# Surrogate-model predictions for real and hypothetical materials

ML-DFT-r2SCAN run on BaPtCoGe5 [Cmm2] finished: interband ε2 (3 eV) = 16.8
ML-r2SCAN+rVV10 run on Li2AgTaTe4 [P-42m] finished: electron mass (along c) = 1.37 m_e
ML-DFT-r2SCAN run on tetragonal TlSi2S2 [I4/mmm] finished: interband ε2 (1 eV) = 1.82
ML-r2SCAN+U run on FeCoAsPRuO8 [P-1], at 300 K finished: lattice thermal diffusivity = 2.15 mm²/s
ML-DFT-r2SCAN run on monoclinic Sr4Sn5Ge2 [P2/m] finished: unscreened plasma energy of free electrons = 3.41 eV
ML-DFT-r2SCAN run on monoclinic Y6Sn2Ir5Pd [C2/m] finished: elastic constant (C11) = 169 GPa
ML-DFT-r2SCAN run on cubic TiVTc2 [Fm-3m] finished: density = 8.78 g/cm³
ML-r2SCAN+rVV10 run on rhombohedral Bi4PdTe3 [R3m] finished: magnetic moment = 0.000 μB per atom